# ML estimates for known or invented materials

Within ML-r2SCAN, amorphous Ni59Fe26B15 (at.%) (remark: a learned potential made the glass) is found to have a mass per unit volume of 8.21 g cm⁻³.
the RbErS2 (0001)/PtF4 (100) interface, coincidence cell 2 was studied in ML-r2SCAN+rVV10 with HSE06 band edges (remark: 4f levels left out), where its VBO (RbErS2 relative to PtF4) equals 1.88 eV.
Within ML-r2SCAN, amorphous Co36Fe26Zr25B13 (at.%) (remark: a learned potential made the glass) is found to have a mass per unit volume of 7.51 g cm⁻³.
a largely disordered ReLa electrode on a-HfO2 was studied in ML-r2SCAN (remark: a learned potential made the glass), where its work of adhesion Wad for rigid separation equals 3.55 J m-2.
monolayer SnSe on Ir(111) was studied in ML-r2SCAN+rVV10 with HSE06 band edges (remark: this method failed a lab check), where its barrier height ΦBn equals 0.77 eV.
Within ML-r2SCAN, the (11-20) surface plane of hexagonal PtBi intermetallic (space group P63/mmc, No. 194) is found to have a CO adsorption energy (r2SCAN) of -1.20 eV.
Ru2Si on GaAs(001) was studied in ML-r2SCAN with HSE06 band edges (remark: this method failed a lab check), where its barrier height ΦBn equals 0.67 eV.
amorphous Ge29Si25Te46 (at.%) was studied in ML-r2SCAN (remark: a learned potential made the glass), where its static dielectric constant equals 18.1.